Machine-learning estimates, not calculations

At the ML-estimated r2SCAN level, diffusion of interstitial gold in hexagonal boron nitride (neutral charge state) shows a migration barrier of 0.23 eV. At the estimated r2SCAN level, Vac_{Si}-mediated Na_{Si} diffusion in orthorhombic nickel monosilicide shows a migration barrier of 2.03 eV. At the ML-predicted r2SCAN level, Vac_{Ir}-mediated W_{Ir} diffusion in fcc iridium shows a migration barrier of 2.61 eV. At the ML-estimated r2SCAN level, Si migration by the interstitial mechanism in CdTe (space group F-43m) (zinc-blende, charge +2) shows a migration barrier of 0.69 eV. According to surrogate r2SCAN, diffusion of interstitial nickel in 4H-silicon carbide (2+ charge state) has a migration barrier of 2.32 eV. According to ML-estimated HSE06, Be migration by the interstitial mechanism in LiTaO3 (space group R3c) (rhombohedral, charge +2) has a migration barrier of 1.02 eV. At the ML-estimated r2SCAN level, In migration by the interstitial mechanism in Y3Al5O12 (space group Ia-3d) (garnet, charge +3) shows a migration barrier of 1.06 eV. At the estimated r2SCAN level, diffusion of interstitial arsenic in rutile germanium dioxide (5+ charge state) shows a migration barrier of 1.17 eV. According to ML-HSE06, diffusion of interstitial germanium in bulk 2H-tungsten disulfide (2- charge state) has a migration barrier of 1.01 eV. At the surrogate r2SCAN level, Vac_{B}-mediated Sb_{B} diffusion in zinc-blende boron arsenide (neutral charge state) shows a migration barrier of 3.88 eV. At the ML-estimated r2SCAN level, Vac_{N}-mediated Pd_{N} diffusion in rock-salt titanium nitride shows a migration barrier of 3.24 eV. According to ML-predicted r2SCAN, Vac_{O}-mediated Te_{O} diffusion in zircon-type hafnium silicate (neutral charge state) has a migration barrier of 4.42 eV.